Estimated by a model fitted to DFT

Fm3̄m Al (110) deposited on P6̄m2 ZrTe (101̄1) | ML-predicted r2SCAN+rVV10 | ideal work of separation (W_sep) 1.8 J/m^2
I4/mmm In(110) on Fm-3m NbN(100) | ML-predicted r2SCAN+rVV10 | ideal work of separation (W_sep) 1.1 J/m^2
C2/m NbTe₂ (101̄) deposited on Pm3̄m TmAu (110) | ML-predicted r2SCAN+rVV10 | ideal work of separation (W_sep) 1.4 J/m^2
Fm3̄m Cu (100) deposited on Pmn2₁ TaIrTe₄ (001) | ML-predicted r2SCAN+rVV10 | ideal work of separation (W_sep) 1.1 J/m^2
Pa3̄ PdAs₂ (111) deposited on Pm3̄m YAg (111) | ML-predicted r2SCAN+rVV10 | ideal work of separation (W_sep) 3.6 J/m^2
Fm-3m Co2FeSi(111) on Fm-3m NiSi2(111) | ML-predicted r2SCAN+rVV10 | ideal work of separation (W_sep) 5.1 J/m^2
Pm3̄m YbHg (111) deposited on C2/m MgV₂O₆ (001) | ML-predicted r2SCAN+rVV10 (remark: this method failed a lab check: work of separation) | ideal work of separation (W_sep) 2 J/m^2
Pm3̄m Ti₃AlN (111) deposited on Im3̄m V (100) | ML-predicted r2SCAN+rVV10 | ideal work of separation (W_sep) 4.2 J/m^2